Neural-network predictions (not first-principles results).

When Co14Cu in P4_2/mnm, no. 136 is calculated with ML-r2SCAN, the bulk elastic modulus is 205 GPa.

We ran ML-r2SCAN on Zr3C2Te in P63/mmc and found that its bulk elastic modulus is 164 GPa.

When Pa3Cr20Ge2B18 in P4/mmm, no. 123 is calculated with ML-r2SCAN, the bulk elastic modulus is 220 GPa.

When Al4Hg4Te3As4Se in R3m is calculated with ML-r2SCAN, the bulk elastic modulus is 54 GPa.

We ran ML-r²SCAN+U on LuSc2O4 in C2/c, no. 15 and found that its bulk elastic modulus is 166 GPa.

We ran ML-r²SCAN+U on BaCoSi4O10 in P4/ncc, no. 130 and found that its bulk elastic modulus is 88 GPa.

We ran ML-r2SCAN on Li2TlFe2HgCl10 in Fd-3m, no. 227 and found that its bulk elastic modulus is 27.5 GPa.

When AgCuZnAlSe4 in I-4, no. 82 is calculated with ML-r2SCAN, the bulk elastic modulus is 64 GPa.

When HfSn2Se3O3 in P-1, no. 2 is calculated with ML-r2SCAN, the bulk elastic modulus is 44.2 GPa.

We ran ML-r2SCAN on CaMg2Sn3 in P6_3/mmc, no. 194 and found that its bulk elastic modulus is 42.5 GPa.

When Zr2CoP in Amm2, no. 38 is calculated with ML-r2SCAN, the bulk elastic modulus is 148 GPa.

When Cs6CaPd2Pb12O3 in P63/mmc is calculated with ML-r2SCAN, the bulk elastic modulus is 19.7 GPa.

We ran ML-r²SCAN+rVV10 on Ta2Bi2O in P4/nmm, no. 129 and found that its bulk elastic modulus is 61 GPa.

We ran ML-r2SCAN on GdCuS2 in P4_12_12, no. 92 and found that its bulk elastic modulus is 75 GPa.

We ran ML-r2SCAN on CaRhZnGe2 in Immm, no. 71 and found that its bulk elastic modulus is 93 GPa.

When Sc2Zn4CoSiNi in Pbam, no. 55 is calculated with ML-r2SCAN, the bulk elastic modulus is 114 GPa.